crystal & theory & interfacial dipole [eV] \\
\hline
Y2MoO6(110)/copper gallium sulfide (103) interface, fit 2 & ML-r2SCAN+rVV10 & -0.8 \\
Ti9Se2(010)/hexagonal zinc sulfide (10-10) [4H polytype] interface & ML-r2SCAN+rVV10 & -0.5 \\
Pbam Ru5Si3(100) on R-3m NaErS2(10-14) & ML-r2SCAN+rVV10 & 0.9 \\
tantalum hemicarbide (01-11)/RbHoS2(0001) interface & ML-r2SCAN+rVV10 & 2.7 \\
barium molybdate (112)/tin monosulfide (100) interface & ML-r2SCAN+rVV10 & -0.2 \\
magnesium boron nitride (10-10)/calcium sulfide (100) interface & ML-r2SCAN+rVV10 & -0.1 \\
lanthanum oxysulfide (0001)/iron diselenide (101) interface & ML-r2SCAN+rVV10 & -0.8 \\
α-W(100)/CZTSe(001) interface & ML-r2SCAN+rVV10 & -0.5 \\
Pa-3 RuSe2(100) on R-3m NaInS2(10-14) & ML-r2SCAN+rVV10 & 0.7 \\
titanium carbide (100)/beryllium silicon nitride (100) interface & ML-r2SCAN+rVV10 & -0.2 \\
InGaO3(11-20)/cubic carbon(100) interface & ML-r2SCAN+rVV10 & -1.8 \\
MgPd(111)/RbAgO(101) interface & ML-r2SCAN+rVV10 & 3.0 \\
BaPdS2(010)/magnesium germanium phosphide (101) interface, fit 2 & ML-r2SCAN+rVV10 & -1.3 \\
NdGa2(0001)/AlInN2(100) [wurtzite (11-20)] interface & ML-r2SCAN+rVV10 & -0.4 \\
P-3m1 Ag2F(01-11) on R-3m RbPrSe2(10-14) & ML-r2SCAN+rVV10 & 0.8 \\
SrZrN2(10-14)/SrCaSn(001) interface & ML-r2SCAN+rVV10 & -0.6 \\
hafnium nitride (100)/silicon(100) interface & ML-r2SCAN+rVV10 & -2.8 \\
F-43m VFeSb(100) on I-42d AgAlTe2(103) & ML-r2SCAN+rVV10 & -1.0 \\
lanthanum oxyselenide (0001)/AgScSe2(10-10) interface, fit 2 & ML-r2SCAN+rVV10 & -1.6 \\
niobium arsenide (101)/strontium cyanamide (11-20) interface & ML-r2SCAN+rVV10 & 2.3 \\
magnesium aluminate (110)/molybdenum diselenide (0001) interface & ML-r2SCAN+rVV10 & 0.2 \\
copper(110)/tin dioxide (100) interface, fit 2 & ML-r2SCAN+rVV10 & -1.7 \\
Ta3Al2C(100)/scandium oxide (110) interface & ML-r2SCAN+rVV10 & 2.0 \\
hexagonal cadmium sulfide (10-10)/indium fluoride (10-14) interface, fit 2 & ML-r2SCAN+rVV10 & -1.5 \\